the InAs–In$_{0.25}$Al$_{0.4375}$Ga$_{0.3125}$As$_{0.3125}$Sb$_{0.6875}$ heterointerface on In$_{0.625}$Ga$_{0.375}$As$_{0.5}$Sb$_{0.5}$(001) was studied in ML-HSE06 with spin–orbit coupling (remark: this method failed a lab check), where its valence band step from In$_{0.25}$Al$_{0.4375}$Ga$_{0.3125}$As$_{0.3125}$Sb$_{0.6875}$ to InAs equals -0.28 eV.

amorphous Ge11Sb8Se81 was studied in ML-DFT-HSE06 (remark: a learned potential made the glass), where its estimated energy gap excluding band tails equals 2.07 eV.

Sr0.5Pb0.5TiO3/AgTaO3 on SrTiO3(001) was studied in an ML model of a dielectric-dependent hybrid with spin–orbit coupling (remark: this method failed a lab check), where its valence band step from AgTaO$_{3}$ to Sr$_{0.5}$Pb$_{0.5}$TiO$_{3}$ equals 0.56 eV.

Within ML-r2SCAN+rVV10, Fm-3m TiC(100) on P3121 Te(10-10) (remark: this method failed a lab check) is found to have a work of separation per unit area of 0.65 J m-2.

Zn$_{2}$GaSbO$_{6}$ (R3) was studied in ML-DFT-r2SCAN (remark: without LO-TO splitting), where its maximum zone-center phonon frequency (no LO-TO splitting) equals 718 cm^-1.

Within ML-r2SCAN+rVV10, the (001) surface of BiPSe3 (P2/m) (from the bulk band edges) is found to have an IP of 5.56 eV.

Within ML-r2SCAN+rVV10, Si3H4I6F (P21/c) is found to have an E$_{form}$ of -0.47 eV per atom.

Within ML-r2SCAN with HSE06's shift, glassy Te-Ge-Sb (12 at.% Ge and 7 at.% Sb, balance Te) (remark: a learned potential made the glass; this method failed a lab check) is found to have an estimated Tauc optical gap of 0.55 eV.

Within ML-r2SCAN+rVV10 on a learned potential's paths, S migration by the interstitial mechanism in Cu2MgSnS4 (P-42m) (path: the easiest) is found to have an activation energy for migration of 0.51 eV.

B2 Cu1 In3 Pd17 (P6mm, No. 183) was studied in ML-DFT-r2SCAN, where its plasma frequency equals 3.61 eV.

Within ML-DFT-r2SCAN, the (212) surface plane of SrAg$_{6}$P$_{2}$ (P4/mmm) is found to have a work function of 3.90 eV.

B-type Sm$_{2}$O$_{3}$ was studied in ML-DFT-r2SCAN, where its modulus of elasticity in shear equals 61 GPa.

glassy Te-As (11 at.% As, balance Te) was studied in ML-DFT-HSE06 (remark: a learned potential made the glass), where its estimated energy gap excluding band tails equals 1.12 eV.

Within ML-DFT-r2SCAN, Sr$_{2}$AlGe$_{3}$ (Fmmm) is found to have a modulus of elasticity in shear of 26.6 GPa.

Within an ML model of the study of a defect (r2SCAN, against HSE06's band edges, with one trapped carrier's self-interaction removed), Cr on the Ga site in CaGa$_{2}$O$_{4}$ (P2$_{1}$/c) (remark: further charges may be stable) is found to have a formation energy of the defect with the Fermi level at mid-gap, under growth conditions that favour it of 0.55 eV.

Within ML-DFT-r2SCAN, Ca$_{6}$Y$_{6}$InSnIr$_{4}$ (P$\bar{3}$m1) is found to have an estimated band gap of 0.00 eV.